Machine-learning estimates, not calculations

1. LaSn3(110) [Pm-3m] on a Zr3Te(110) [I-4] substrate: surrogate r2SCAN+rVV10 work of separation 2.96 J/m²
2. WS2(0001) [P63/mmc] on a LiCoO2(0001) [R-3m] substrate: surrogate r2SCAN+rVV10 work of separation 0.47 J/m²
3. AlB2(10-12) [P6/mmm] on a TaTe4(100) [P4/mcc] substrate: surrogate r2SCAN+rVV10 work of separation 0.75 J/m²
4. Zn(0001) [P63/mmc] on a Pt3Te4(0001) [R-3m] substrate: surrogate r2SCAN+rVV10 work of separation 0.69 J/m²
5. RuTe2(100) [Pa-3] on an YNiSb(100) [F-43m] substrate: surrogate r2SCAN+rVV10 work of separation 1.61 J/m²
6. W(110)/CoSi2(111) (fluorite structure) stack: surrogate r2SCAN+rVV10 (remark: this method has passed no lab check, and failed one on pairs that react) work of separation 4.47 J/m²
7. CuAu(101)/LiYF4(112) (scheelite structure) stack: surrogate r2SCAN+rVV10 (remark: this method failed a lab check: a work of adhesion's change between two substrates) work of separation 0.44 J/m²
8. Mo2GaC(10-12) [P63/mmc] on a Nb2AlC(10-10) [P63/mmc] substrate: surrogate r2SCAN+rVV10 work of separation 4.01 J/m²
9. CuAl2(110) [I4/mcm] on a SnO2(101) [P42/mnm] substrate: surrogate r2SCAN+rVV10 (remark: this method failed a lab check: work of separation) work of separation 3.57 J/m²
10. CaAg(111) [Cmcm] on a NiAs(10-10) [P63/mmc] substrate: surrogate r2SCAN+rVV10 work of separation 1.92 J/m²
11. P4/nmm ThOTe(001) on R-3m AgInO2(01-12): surrogate r2SCAN+rVV10 work of separation 0.47 J/m²
12. InBO3(10-14) [R-3c] on a HfO2(100) [Pca21] substrate: surrogate r2SCAN+rVV10 work of separation 1.38 J/m²
13. Cr3C(010) [Pnma] on a Na3As(0001) [P63/mmc] substrate: surrogate r2SCAN+rVV10 (remark: this method failed a lab check: work of separation) work of separation 1.63 J/m²
14. Os(10-11) [P63/mmc] on a TaTe2(20-1) [C2/m] substrate: surrogate r2SCAN+rVV10 work of separation 1.79 J/m²
15. Cu2GeTe3(010) [Imm2] on a Nb4O5(201) [P42/nmc] substrate: surrogate r2SCAN+rVV10 work of separation 1.18 J/m²
16. ScPdSb(100) [F-43m] on an AgLaOS(001) [P4/nmm] substrate: surrogate r2SCAN+rVV10 work of separation 1.59 J/m²
17. AgMg(110)/HfO2(−111) (baddeleyite structure) stack: surrogate r2SCAN+rVV10 (remark: this method failed a lab check: a work of adhesion's change between two substrates) work of separation 0.86 J/m²
18. Pm-3m NdZn(110) on P-3m1 Ba3MgNb2O9(11-20): surrogate r2SCAN+rVV10 (remark: this method failed a lab check: work of separation) work of separation 1.37 J/m²
19. LiPd(10-11) [P-6m2] on a WSi2(101) [I4/mmm] substrate: surrogate r2SCAN+rVV10 work of separation 2.85 J/m²
20. Li(110)/BaO(001) (rock salt structure) stack: surrogate r2SCAN+rVV10 (remark: this method failed a lab check: a work of adhesion's change between two substrates) work of separation 0.81 J/m²
21. InAs(110) [F-43m] on a ScTaO4(110) [P2/c] substrate: surrogate r2SCAN+rVV10 work of separation 0.47 J/m²
22. P-3m1 ZrS2(0001) on F-43m ZnS(111)B: surrogate r2SCAN+rVV10 work of separation 0.31 J/m²
23. I-43d Y2C3(110) on R-3m RbTmS2(10-14): surrogate r2SCAN+rVV10 (remark: this method failed a lab check: work of separation) work of separation 1.4 J/m²
24. Co(111) [Fm-3m] on a ZnPdF6(0001) [R-3] substrate: surrogate r2SCAN+rVV10 (remark: this method failed a lab check: work of separation) work of separation 2.56 J/m²